A fitted model's guesses for possibly hypothetical materials.

ML-HSE06 predicts that F_S in monoclinic CsCuSiS₃ [No. 12] (remark: further charges may be stable) has a transition level above valence band (+1/0) of 1.84 eV.
ML-r2SCAN+rVV10 predicts that hexagonal HgMoN₂ [No. 186] has a formation energy of -0.20 eV per atom.
ML-r2SCAN+rVV10 gives P4/nmm BaHBr(001) on P-4m2 InGaSb2(100) [zincblende (110)] (remark: this method failed a lab check) a work of separation of 0.24 J/m².
ML-r²SCAN predicts that the monoclinic Pd₅Al₃ (001) surface [No. 10] has a surface energy of 1.52 J/m².
ML-r²SCAN predicts that the (01-15) surface of Ru2O3F2 [R-3m] has a surface energy of 0.85 J/m².
an ML model of a dielectric-dependent hybrid+SOC gives the AgNbO₃/K₀.₅Ag₀.₅Ta₀.₇₅Sb₀.₂₅O₃ interface grown on LaInO₃(001) (remark: this method failed a lab check) a hole barrier from the first layer into the second of 0.66 eV.
ML-r2SCAN+rVV10 gives La2Zn21Hg15PbS40 [P21] a predicted band gap of 1.02 eV.
ML-r²SCAN gives a single chromium impurity atom in hexagonal Ti [No. 194] a heat of solution from its element of 0.58 eV.
ML-r²SCAN predicts that a Tc/a-HfO₂ stack, with 7 O/nm² at the interface (remark: a learned potential made the glass; this method failed a lab check) has an effective work function of 4.86 eV.
ML-PBEsol predicts that orthorhombic Zn₂La₃Ga₅ [No. 36] has a phonon-limited resistivity at 300 K of 97 μΩ cm.
ML-r2SCAN+rVV10 predicts that Fm-3m CaO(100) with a P6₃/mmc Hf(10-11) overlayer (remark: this method failed a lab check) has a work of separation of 1.35 J/m².
ML-r2SCAN+U+rVV10 predicts that orthorhombic RaCuO₂ [No. 65] has a shear modulus of 41.0 GPa.
an ML model of a dielectric-dependent hybrid+SOC gives the BiInO₃/KₓAg₁₋ₓTaO₃ (x = 0.5) interface grown on BaTiO₃(001) (remark: this method failed a lab check) an electron barrier from the first layer into the second of -0.52 eV.
ML-r2SCAN+U predicts that rhombohedral MgNi₃O₇ [No. 148] has a bulk modulus of 99 GPa.
ML-r²SCAN predicts that Zn8Sn24Mo11N23 [Pm-3m] has a predicted band gap of 0.00 eV.
ML-r2SCAN+rVV10 gives Zr-Pb-O glass (cation ratio Zr:Pb = 61:39) (remark: a learned potential made the glass) a density of 6.54 g/cm³.
an ML model of a dielectric-dependent hybrid+SOC gives the β-Al₀.₂₅In₀.₅Ga₁.₂₅O₃/β-AlInₓGa₁₋ₓO₃ (x = 0.5) interface grown on β-Al₁.₅In₀.₂₅Ga₀.₂₅O₃(010) (remark: this method failed a lab check) an electron barrier from the first layer into the second of 0.34 eV.
ML-r2SCAN+rVV10 with HSE06 band edges gives O on S's site in Zn4OS3 [R3m] (in the growth that favours it most) (remark: further charges may be stable) a formation energy with Fermi level in mid gap of 0.05 eV.
ML-HSE06 gives C16H14O2 [R3m] an electronic permittivity of 2.92.
ML-r2SCAN+rVV10 gives Nb-Ti-La-O glass (cation ratio Nb:Ti:La = 64:25:11) (remark: a learned potential made the glass) a Young's modulus of 81 GPa.
ML-r2SCAN+rVV10 with HSE06 band edges gives a film of Fm-3m Cu(100) on I4₁/a CaMoO₄(112), lattice match 2 (remark: this method failed a lab check) an electron barrier of 0.54 eV.
ML-r²SCAN predicts that orthorhombic Ca₂TaTe₂Se₂ [No. 71] has a shear modulus of 28.4 GPa.
ML-r²SCAN predicts that tetragonal Sc₆HfY [No. 123] has a plasma frequency of 2.16 eV.
ML-r²SCAN predicts that the (213) surface of CoIr3 [I4/mmm] has a surface energy of 2.77 J/m².
ML-r²SCAN predicts that Zr3NbAl8 [R3m] has a bulk modulus of 127 GPa.
ML-r2SCAN+rVV10 predicts that Hf-La-Nb-O glass (cation ratio Hf:La:Nb = 47:40:13) (remark: a learned potential made the glass) has a formation energy of -3.66 eV/atom.
ML-r²SCAN predicts that monoclinic Ba₇LaRh₃ [No. 8] has a plasma frequency of 1.68 eV.
ML-r²SCAN predicts that amorphous Zr49Nb34Ti17 oxide (remark: a learned potential made the glass) has a static dielectric constant of 24.2.
ML-r²SCAN predicts that orthorhombic Ga₈SiO₁₄ [No. 26] has a shear modulus of 50 GPa.
ML-r2SCAN+rVV10 gives P6₃/mmc MoS₂(0001) with a R-3c Cr₂O₃(01-12) overlayer (remark: this method failed a lab check) a work of separation of 0.51 J/m².
ML-r2SCAN with HSE06 band edges gives a ScCu/ZnS(001) stack (remark: this method failed a lab check) an electron barrier of 0.88 eV.
ML-r2SCAN+rVV10 gives R-3m KErTe₂(10-14) with a Cmcm Sr₂Ta₂O₇(010) overlayer (remark: this method failed a lab check) a work of separation of 0.65 J/m².